Properties predicted by machine learning for real and hypothetical materials.

According to ML-r²SCAN+rVV10, Sc4Te3S3 (space group Cm) has an estimated gap slope with log volume of 2.88 eV.

At the ML-r2SCAN meta-GGA level, orthorhombic Ca2(PO4)Br (space group #57) shows an estimated gap slope with log volume of -3.69 eV.

At the ML-r²SCAN+U level, rhombohedral MnGaTi(PO4)3 (space group #161) shows an estimated gap slope with log volume of 1.30 eV.

According to ML-r2SCAN meta-GGA, hexagonal ordered InGa0.5Al0.5O3 (space group #187) has an estimated gap slope with log volume of -6.38 eV.

At the ML-r²SCAN+U level, CdPdMn4O8 (space group P1) shows an estimated gap slope with log volume of 0.77 eV.

According to ML-r2SCAN meta-GGA, monoclinic Ba2AlZnAgSe9 (space group #15) has an estimated gap slope with log volume of 0.93 eV.

According to ML-r2SCAN meta-GGA, monoclinic Dy3CoAlS7 (space group #7) (remark: 4f levels left out) has an estimated gap slope with log volume of 2.57 eV.

According to ML-r2SCAN meta-GGA, Y2MgSnO6 (space group C2/m) has an estimated gap slope with log volume of -7.20 eV.

According to ML-r2SCAN meta-GGA, tetragonal CuInSiTe4 (space group #82) has an estimated gap slope with log volume of 1.63 eV.

According to ML-r²SCAN+U, rhombohedral Mn2BiBS3O3 (space group #167) has an estimated gap slope with log volume of 1.86 eV.

According to ML-r2SCAN meta-GGA, Ca2AcMg6Sb3N6 (space group Cc) has an estimated gap slope with log volume of -0.06 eV.

At the ML-r²SCAN+U level, orthorhombic Ba2Ni7Cl18 (space group #68) shows an estimated gap slope with log volume of 1.05 eV.

At the ML-r²SCAN+U level, rhombohedral Sr3Cr4SnF25 (space group #148) shows an estimated gap slope with log volume of 0.03 eV.

According to ML-r2SCAN meta-GGA, monoclinic BaMnTaN3 (space group #14) has an estimated gap slope with log volume of 1.87 eV.

According to ML-r²SCAN+rVV10, Nb2Ag5B3S11 (space group P21/m) has an estimated gap slope with log volume of 1.08 eV.

At the ML-r2SCAN meta-GGA level, Ag2Ca2Si4O11 (space group P-1) shows an estimated gap slope with log volume of -0.54 eV.